a-Sc2Hf2O7/Si interface; ML-r2SCAN with hybrid band edges (remark: a learned potential made the glass; this method failed a lab check); electron barrier height: 1.5 eV
a-La0.9Tm0.1O1.09N0.27/4H-SiC interface; ML-r2SCAN with hybrid band edges (remark: a learned potential made the glass; this method failed a lab check; 4f levels left out); electron barrier height: -0.2 eV
a-Nb0.7Si0.3O2.35/Si interface; ML-r2SCAN with hybrid band edges (remark: a learned potential made the glass; this method failed a lab check); electron barrier height: 0.4 eV
a-Sn0.9La0.1O1.95/GaN interface; ML-r2SCAN with hybrid band edges (remark: a learned potential made the glass; this method failed a lab check); electron barrier height: -1.0 eV
amorphous Hf0.6Tb0.4O1.8 on Si; ML-r2SCAN with hybrid band edges (remark: a learned potential made the glass; this method failed a lab check; 4f levels left out); electron barrier height: 1.6 eV
amorphous Tb0.6Si0.4O1.03N0.44 on GaN; ML-r2SCAN with hybrid band edges (remark: a learned potential made the glass; this method failed a lab check; 4f levels left out); electron barrier height: 1.9 eV
a-Zr0.8Ga0.2O1.9/GaN interface; ML-r2SCAN with hybrid band edges (remark: a learned potential made the glass; this method failed a lab check); electron barrier height: 1.4 eV
a-Sc0.8Zr0.2O1.6/Si interface; ML-r2SCAN with hybrid band edges, after melting in r2SCAN (remark: this method failed a lab check); electron barrier height: 1.5 eV
a-Hf0.9Ga0.1O1.95/4H-SiC interface; ML-r2SCAN with hybrid band edges (remark: a learned potential made the glass; this method failed a lab check); electron barrier height: 0.8 eV
a-Sc0.8Y0.2O1.5/GaN interface; ML-r2SCAN with hybrid band edges (remark: a learned potential made the glass; this method failed a lab check); electron barrier height: 1.6 eV
a-Ti0.7Ho0.3O1.85/4H-SiC interface; ML-r2SCAN with hybrid band edges (remark: a learned potential made the glass; this method failed a lab check; 4f levels left out); electron barrier height: -0.3 eV
a-Dy0.6Hf0.4O1.7/GaN interface; ML-r2SCAN with hybrid band edges (remark: a learned potential made the glass; this method failed a lab check; 4f levels left out); electron barrier height: 1.6 eV
a-Y2Si2O7/GaN interface; ML-r2SCAN with hybrid band edges (remark: a learned potential made the glass; this method failed a lab check); electron barrier height: 2.7 eV
amorphous Hf0.9Sc0.1O1.95 on InAs; ML-r2SCAN with hybrid band edges (remark: a learned potential made the glass; this method failed a lab check); electron barrier height: 3.4 eV
a-Zn0.7Zr0.3O1.3/InGaAs2 interface; ML-r2SCAN with hybrid band edges (remark: a learned potential made the glass; this method failed a lab check); electron barrier height: 1.3 eV
a-Hf0.7Sr0.3O1.7/InAlAs2 interface; ML-r2SCAN with hybrid band edges (remark: a learned potential made the glass; this method failed a lab check); electron barrier height: 1.9 eV